Estimated by a model fitted to DFT

Calculations on the interstitial Mo atom, q = +2 in ZnSe in F-43m (zinc-blende) with ML-predicted HSE06 yield a migration barrier of 0.9 eV. Calculations on the -1 state of substitutional Sb on the Al sublattice diffusing with a Al vacancy in Al2O3 in R-3c (corundum) with estimated r2SCAN yield an activation energy for migration of 2.6 eV. With surrogate r2SCAN, we obtain for interstitial Mo [+2] in BAs in F-43m (zinc-blende) a rate-limiting migration barrier of 2.47 eV. With ML-predicted r2SCAN, we obtain for S_i [-2] in diamond a migration barrier of 4.03 eV. With surrogate r2SCAN, we obtain for vacancy-assisted Te on O sites (with V_O) with charge +2 in wurtzite ZnO a migration barrier of 2.08 eV. With ML-r2SCAN, we obtain for Na atom at an interstitial site carrying total charge +1 in YOF (rhombohedral) a migration energy of 1.96 eV. With ML-predicted r2SCAN, we obtain for the Si interstitial with charge +4 in CdTe in F-43m (zinc-blende) a migration barrier of 1.4 eV. Calculations on vanadium migration by the interstitial mechanism in SiC in F-43m (3C, charge +1) with estimated r2SCAN yield a migration barrier of 2.84 eV. With ML-HSE06, we obtain for Br atom at an interstitial site in charge state -1 in AlAs in F-43m (zinc-blende) a kinetic barrier to long-range diffusion of 1.1 eV. Calculations on As atom at an interstitial site [+3] in Si2N2O in Cmc21 (orthorhombic) with estimated r2SCAN yield a hopping barrier for long-range diffusion of 0.99 eV. Calculations on Se atom at an interstitial site [+2] in quartz-type GeO2 with estimated r2SCAN yield a migration barrier of 1.01 eV. With ML-r2SCAN, we obtain for antimony migration by the vacancy mechanism in TaC in Fm-3m (rock-salt, on Ta's site, paired with a vacancy of Ta) a migration enthalpy of 4.65 eV. Calculations on migration of interstitial Mn in HfZrO4 in Pc (ordered ferroelectric, charge +2) with ML-r2SCAN yield a migration barrier of 2.44 eV. Calculations on the +2 state of S atom at an interstitial site in fluorite CaF2 with ML-predicted HSE06 yield a migration barrier of 1.4 eV. Calculations on the interstitial Ta atom carrying total charge +3 in anatase TiO2 with ML-r2SCAN yield a long-range migration barrier of 1.66 eV. Calculations on the Y interstitial carrying total charge +3 in SnO2 in P42/mnm (rutile) with estimated r2SCAN yield an energy barrier for diffusion (excluding formation) of 0.83 eV. With ML-predicted r2SCAN, we obtain for the interstitial Sb atom carrying total charge +5 in hafnon, HfSiO4 a hopping barrier for long-range diffusion of 1.9 eV. Calculations on Bi in interstitial configuration, q = +1 in zinc-blende GaP with estimated r2SCAN yield a diffusion barrier of 1.12 eV. Calculations on interstitial W carrying total charge +3 in MoS2 in P63/mmc (bulk 2H) with estimated r2SCAN yield a rate-limiting migration barrier of 1.55 eV. With ML-HSE06, we obtain for W_i with charge 0 in InGaAs2 (ordered zinc-blende) a migration energy of 0.88 eV. Calculations on migration of interstitial Hf in AlN in P63mc (wurtzite, charge 0) with ML-estimated r2SCAN yield a diffusion barrier of 1.85 eV. With ML-estimated r2SCAN, we obtain for interstitial Se in the 0 charge state in ZrSiO4 in I41/amd (zircon-type) a migration barrier of 0.35 eV. Calculations on interstitial W atoms carrying total charge +2 in Si in Fd-3m (diamond-cubic) with estimated r2SCAN yield a migration energy of 1.58 eV. With ML-estimated r2SCAN, we obtain for Te substituting N and migrating via a N vacancy, q = +2 in wurtzite GaN a migration energy of 4.3 eV. With ML-predicted r2SCAN, we obtain for Be on Zr moving with a neighbouring V_Zr [-6] in monoclinic ZrO2 an energy barrier for diffusion (excluding formation) of 1.85 eV. Calculations on interstitial F diffusion in SrTiO3 in I4/mcm (tetragonal, charge +1) with ML-estimated HSE06 yield a long-range migration barrier of 2.12 eV. With ML-HSE06, we obtain for N(i)(0) in ZnS (zinc-blende) a rate-limiting migration barrier of 1.59 eV. With ML-r2SCAN, we obtain for migration of interstitial Mo in InP in F-43m (zinc-blende, charge +1) a rate-limiting migration barrier of 1.03 eV. With ML-predicted r2SCAN, we obtain for the As_Al–V_Al complex in Al in Fm-3m (fcc) an activation energy for migration of 0.81 eV. With estimated HSE06, we obtain for Cr_int^+1 in bixbyite In2O3 a kinetic barrier to long-range diffusion of 0.78 eV. With estimated r2SCAN, we obtain for Hf interstitial with charge +4 in LiTaO3 in R3c (rhombohedral) a migration energy of 3.6 eV. With ML-r2SCAN, we obtain for the Zn_Si–V_Si complex in fluorite-type NiSi2 a migration barrier of 1.83 eV.